| formula | space group | case | theory | remark | result |
|---|---|---|---|---|---|
| a-Al–Si–Hf–O–N (26.4 at.% Al, 9.2 at.% Si, 4.4 at.% Hf, 46.2 at.% O and 13.8 at.% N) | - | - | ML-r2SCAN+rVV10 | a learned potential made the glass | density 3.93 g cm⁻³ |
| Mg5RuZn4 | P4/mmm | - | ML-DFT-r2SCAN | - | incompressibility 67 GPa |
| P63/mmc Ti(0001) on P-4m2 Si3Ge(110) [diamond structure (100)] | - | - | ML-r2SCAN+rVV10 with HSE06 band edges | this method failed a lab check | Schottky barrier to the conduction band 0.39 eV |
| rhombohedral Sr3CaHfO6 | R-3c, No. 167 | - | ML-DFT-r2SCAN | - | high-frequency dielectric constant 3.68 |
| In0.75Ga0.25As0.9375Sb0.0625/In0.5Al0.5As on GaP(001) | - | - | ML-HSE06 + SOC | this method failed a lab check | barrier height for holes going from the first layer to the second layer 0.49 eV |
| TiAl(101)/PdSi(011) | - | - | ML-r2SCAN+rVV10 | this method failed a lab check | reversible work per unit area to separate the interface into two free surfaces 3.03 J/m^2 |
| monoclinic MgFeGe2O6 | P21/c, No. 14 | - | ML-r2SCAN+U and HSE06 | - | εs 8.8 |
| C18S2F10 | P-1 | - | ML-DFT-HSE06 | - | estimated band gap 2.30 eV |
| monoclinic Al2Zn2TeAs2Se | P21/c, No. 14 | - | ML-r2SCAN+rVV10 | - | modulus of elasticity in shear 31.8 GPa |
| tetragonal Ag2SeF6 | P42/mnm, No. 136 | Ag monovacancy (V_Ag) | ML-r2SCAN with HSE06 band edges | further charges may be stable | acceptor level (0/-) above Ev 1.17 eV |
| a-CoTiSiB (atomic ratio Co:Ti:Si:B = 34:15:21:30) | - | - | ML-DFT-r2SCAN | a learned potential made the glass; the modulus is about 15% above a fully relaxed glass's | Young's modulus E 214 GPa |
| a-Te–Sc–B–O (14.8 at.% Te, 13.3 at.% Sc, 8.9 at.% B and 63 at.% O) | - | - | ML-r2SCAN+rVV10 | a learned potential made the glass | formation energy per atom (E_form) -2.31 eV atom⁻¹ |
| orthorhombic BaMg4Al | Pmma, No. 51 | - | ML-DFT-r2SCAN | - | incompressibility 31.4 GPa |
| Mo(110)/LaScO3(100) | - | - | ML-r2SCAN+rVV10 | this method failed a lab check | reversible work per unit area to separate the interface into two free surfaces 1.97 J/m^2 |
| ScNiSi–CdSe(10-10) interface | - | - | ML-r2SCAN with HSE06 band edges | this method failed a lab check | Schottky barrier to the conduction band -0.22 eV |
| Hf–InP(100) interface | - | - | ML-DFT-r2SCAN | - | interfacial energy per unit area (γ_int) -1.30 J/m^2 |
| orthorhombic CrNbIrPt | Pmmm, No. 47 | - | ML-DFT-r2SCAN | - | ΔEf -0.50 eV atom⁻¹ |
| orthorhombic Lu6InS4 | Cmcm, No. 63 | (130) surface plane | ML-DFT-r2SCAN | - | WF 3.06 eV |
| cubic Ni8PdTe8 | Fm-3m, No. 225 | - | ML-DFT-r2SCAN | - | estimated band gap 0.00 eV |
| tetragonal CoNPt4 | P4/mmm, No. 123 | - | ML-DFT-r2SCAN | - | incompressibility 251 GPa |
| interface of ZnS0.1875Te0.8125 with GaAs0.4375Sb0.5625 on a (110) InP substrate | - | - | ML-HSE06 + SOC | this method failed a lab check | barrier height for electrons going from the first layer to the second layer -0.55 eV |
| FeCoP metallic glass (atomic ratio Fe:Co:P = 56:21:23) | - | - | ML-DFT-r2SCAN | a learned potential made the glass | density 7.31 g cm⁻³ |
| La3Mg2 | R-3 | La migration by the interstitial mechanism, path: the easiest | ML-r2SCAN on a learned potential's paths | - | activation barrier for hopping 0.26 eV |
| a-Al–Bi–Ta–O (25.6 at.% Al, 12.2 at.% Bi, 1.6 at.% Ta and 60.6 at.% O) | - | - | ML-r2SCAN+rVV10 | a learned potential made the glass | formation energy per atom (E_form) -2.63 eV atom⁻¹ |
| cubic Ti4SCl3 | Pm-3m, No. 221 | - | ML-r2SCAN+rVV10 | - | ΔEf -1.24 eV atom⁻¹ |
| monoclinic molybdenum(VI) oxide | P21/c, No. 14 | (012) surface plane | ML-r2SCAN+rVV10 | - | surface energy 0.53 J/m^2 |
| single-layer BiOBr in contact with CoSi2(110) | - | - | ML-r2SCAN+rVV10 | - | work of separation without relaxation 0.29 J/m^2 |
| a-Al–Ti–Sn–Si–O–N (14.7 at.% Al, 12.8 at.% Ti, 7.3 at.% Sn, 3.9 at.% Si, 44.2 at.% O and 17.2 at.% N) | - | - | ML-r2SCAN+rVV10 | a learned potential made the glass | Young's modulus E 145 GPa |
| monolayer GaSe on AuAl2(111) | - | - | ML-r2SCAN+rVV10 | - | work of separation without relaxation 0.35 J/m^2 |
| orthorhombic Cs(O2)H | C2221, No. 20 | - | ML-DFT-HSE06 | - | high-frequency dielectric constant 2.33 |
| interface of Si0.96875Ge0.03125 with GaAs on a (110) Si substrate | - | - | ML-HSE06 + SOC | this method failed a lab check | barrier height for holes going from the first layer to the second layer -0.49 eV |
| CuC3NH4As homobilayer | - | - | ML-r2SCAN+rVV10 | this method failed a lab check | energy per unit area required to separate the layers 0.250 J/m^2 |